Machine-learned estimates follow: all values approximate what the named method would give, and none is a calculation or measurement. Some random noise has been added.

Question: For a vacancy of La next to Sr on La's site in hexagonal La2O3 (P-3m1), what is the E_b (energy cost of separating the pair) for neutral defects in ML-predicted HSE06? Answer: about -0.2 eV.
For reference, the ML-predicted r²SCAN relaxed work of adhesion for B-terminated HfB2(0001) covered first with N at an areal density of 11.8 nm^-2 and then with Al3Sc(111) (remark: not checked against measurements) is 0.8 J/m^2.
In this work, the relaxed work of separation (cost per unit area of detaching the film, with the impurity on the more favourable face) for Pt(111) on LiNbO3(11-20) with 6.1 H atoms per square nanometre between them (remark: this method failed a lab check: a work of adhesion's change between two substrates) at the ML-predicted r²SCAN+rVV10 level is 0.9 J/m^2.
In ML-predicted r²SCAN, the segregation energy per atom (most stable interface position minus a position inside the semiconductor) associated with TiSi2 (C54) on Ge(100) with Pt at an interstitial site at the interface (remark: an idealized interface) is -3.2 eV.
ML-predicted r²SCAN puts the interfacial segregation energy for the Al interstitial at the interface between ZrNi2Si2 and Si(100) (remark: an idealized interface) at -1.74 eV.
The entry for substitutional N on the Si site at the Si(110) face beneath a layer of TaB2 (AlB2 type) (remark: an idealized interface) records the ML-predicted r²SCAN solute segregation energy (energy with the dopant at its preferred interface site less that with it in the semiconductor) as about -2.7 eV.
The ML-predicted HSE06 number for the binding energy of the complex (positive = bound) for neutral defects of the Cu-Ta pair (Cu(i)–Ta(Ga)) in zinc blende AsGa is about 0.7 eV.
Q: What is the ML-predicted HSE06 pair binding energy for neutral defects (positive means attraction) for the V_Se–C_W center in 2H-WSe2? A: 2.1 eV.
If ML-predicted HSE06 is used for a complex of one vacancy and two Te and one Sn on adjoining lattice sites in diamond cubic Si (Fd-3m) (remark: all defects neutral), the resulting total binding energy is 6.5 eV.
The ML-predicted r²SCAN data give the segregation energy per atom (most stable interface position minus a position inside the semiconductor) for substitutional As at the Zr5Si3 (Mn5Si3 type)/Si(111) interface (remark: an idealized interface) as about -1.6 eV.
In ML-predicted HSE06, the capture energy (drop in energy on adding one neutral interstitial to the neutral cluster) associated with Si containing the F_i defect attached to the vacancy-centred Mg2V cluster is about 2.8 eV.
Going by ML-predicted HSE06, the E_bind (> 0 is attractive) for neutral pair from neutral constituents for the (C_{O}–As_{O}) defect complex in cuprite (Cu₂O) should be -0.04 eV.
For the work of separation for Hf-terminated SrHfO3(101) covered first with Cl at 3/4 monolayer coverage and then with Pd(111) (remark: not checked against measurements), the ML-predicted r²SCAN value is 0.4 J/m^2.
